ML estimates for real and hypothetical materials:

At the ML-HSE06 level, melt-quenched amorphous SiO2-La2O3-Y2O3 (molar ratio 65.8:17.4:16.8) (remark: a learned potential made the glass) shows a predicted band gap (tail states included) of 5.73 eV.
At the ML-r2SCAN level, melt-quenched amorphous Al2O3-Y2O3-Ta2O5 (molar ratio 57:25:18) (remark: a learned potential made the glass) shows a predicted band gap (tail states included) of 4.09 eV.